Approximate values from a learned model for possibly hypothetical materials.

crystal	space group	case	functional	remark	result
Nb2Au	I4/mcm	(100) surface	ML-GGA-PBEsol	-	WF 4.28 eV
MnPdWO6	No. 149	(2-1-12) facet	ML-r²SCAN	-	ionization potential 6.39 eV
2L-TaFe2Te2	-	-	ML-r2SCAN+rVV10	this method failed a lab check	interfacial work of separation 0.370 J/m2
SrCuW2O6F	No. 119	-	ML-HSE06	-	predicted bandgap energy 1.31 eV
C22H24N4O4Zn	No. 2	(011) facet	ML-r²SCAN	-	ionization potential 5.49 eV
SrDyIrO6	P312	-	ML-r²SCAN	-	bulk elastic modulus 89 GPa
C6H16N2O7P2Zn	No. 2	(011) facet	ML-r2SCAN+rVV10	-	surface energy per unit area 0.33 J/m2
CdZr6P4	No. 187	-	ML-r²SCAN	-	formation enthalpy -1.19 eV atom⁻¹